Compound	Method	Remark	Elastic modulus [GPa]
a-Ge0.11Sb0.03Te0.37S0.49	ML-r2SCAN+rVV10	a learned potential made the glass	16.9